Learned estimates of DFT results for possibly hypothetical materials (not first-principles results).

We ran ML-r²SCAN on Fe2TiSb in Fm-3m and found that its plasma frequency is 3.46 eV.

We ran ML-r²SCAN on C₃Ca₂Mo in C2/m and found that its formation energy is -0.09 eV/atom.

We ran ML-r2SCAN+rVV10 on a Hf₃S₆Sc(001) slab in C2/m and found that its surface energy is 0.81 J/m2.

When CdC₂N₂S₂ in bilayer form is calculated with ML-r2SCAN+rVV10 (remark: this method failed a lab check), the work of separation is 0.221 J/m².

When an IrSe₈Zr₄(100) slab in F-43m is calculated with ML-r²SCAN, the adsorption energy of O by r2SCAN is 0.01 eV.

When LuTa on amorphous ZrO2 is calculated with ML-r²SCAN (remark: a learned potential made the glass; this method failed a lab check), the effective work function is 3.58 eV.

When InO₆RhSr₂ in Fm-3m is calculated with ML-r²SCAN, the bulk modulus is 160 GPa.

When HfSe₃Sn in R-3 is calculated with ML-HSE, the estimated band gap is 1.00 eV.

We ran ML-r²SCAN on tin in aluminum at 450 K and found that its free energy of segregation to grain boundaries is -0.67 eV.

We ran ML-HSE on C₃CoN₄Pr₂ in Cm (remark: 4f levels left out) and found that its estimated band gap is 1.60 eV.

We ran ML-HSE06+SOC on the InₓGa₁₋ₓAs (x = 0.5625)–AlP₁₋ₓSbₓ (x = 0.75) heterointerface, coherently strained to (110)-oriented InP (remark: this method failed a lab check) and found that its electron barrier from the first layer into the second is 0.72 eV.

We ran ML-r2SCAN+rVV10 on RbPbPSe4 in P21/m and found that its hole mass is 1.29 m_e.